At the ML-r²SCAN level, YLiKBO4 (space group P-1) shows a phonon free energy at 600 K of -25 meV/atom.
At the ML-r²SCAN level, AsAg (space group Pm-3m) shows a phonon free energy at 600 K of -236 meV/atom.